Estimated by a model fitted to DFT

## Cmcm ScGe2(010) on I41/amd YSi2(101)
surrogate r²SCAN+rVV10 results
ideal work of separation: 2 J m⁻²

## Ti(0001)/FeSi-type RhSi(110) interface
surrogate r²SCAN+rVV10 results
remark: this method has passed no lab check, and failed one on pairs that react
ideal work of separation: 4.3 J m⁻²

## P63/mmc Hf(10-11) on I-42d CuPN2(110)
surrogate r²SCAN+rVV10 results
remark: this method failed a lab check: work of separation
ideal work of separation: 4.8 J m⁻²

## hexagonal YSi2(10-11)/trigonal IrGe4(0001) interface
surrogate r²SCAN+rVV10 results
ideal work of separation: 2 J m⁻²

## tetragonal Ti4O5(001)/tetragonal Sr3SiO5(101) interface
surrogate r²SCAN+rVV10 results
remark: this method failed a lab check: work of separation
ideal work of separation: 1.8 J m⁻²

## P63/mmc Be(0001) on Fddd TiSi2(111)
surrogate r²SCAN+rVV10 results
ideal work of separation: 2 J m⁻²

## Im-3m Cr(110) on P6422 TaSi2(0001)
surrogate r²SCAN+rVV10 results
ideal work of separation: 4.5 J m⁻²

## hexagonal ScB2(10-11)/cubic YAg(110) interface
surrogate r²SCAN+rVV10 results
ideal work of separation: 2.5 J m⁻²